Surrogate-model predictions

Compound & System & Theory & Stabilization energy of the pair in As_Se(+1) + Ca_Zn(0) → As_Se–Ca_Zn(+1) [eV] \\
\hline
zinc-blende ZnSe & one As atom in place of a host Se atom and Ca occupying one Zn site on neighbouring sites & ML-predicted HSE06 & 0.27 \\